Rough figures, taken from calculations and perturbed at random.

For the highest solute-jump saddle-point energy Esp of In-vacancy-assisted migration of In-site Zr in bixbyite In2O3 (-2 charge state), approximate HSE06 yields about 2.77 eV.
We consider Sn_Al or Sn_In at the In0.5Al0.5As/InP(001) interface (at a coverage of 0.72 × 10¹⁴ atoms cm⁻²), for which the approximate r2SCAN dopant energy at the interface relative to that in bulk InP is -0.06 eV.
Note on a complex of a N dopant on an O site and a Ti dopant on a Hf site in monoclinic HfZrO4 (Pc, long-range-ordered alloy): association energy for N_{O}[+3] + Ti_{Hf}[0] ⇌ (N_{O}–Ti_{Hf})[+3] (positive if bound) with approximate PBE0 is 1.63 eV.
The table lists the approximate r2SCAN+rVV10 with HSE06 band edges conduction-band edge of InSb above that of MoS2 for cubic InSb (111)A on hexagonal MoS2 (0001) as -0.14 eV.
The approximate HSE06 prediction for the migration barrier for 3D percolation of Zr migration by the vacancy mechanism in Sc2O3 (Ia-3, bixbyite, on Sc's site, paired with a vacancy of Sc, charge -2) is 3.04 eV.
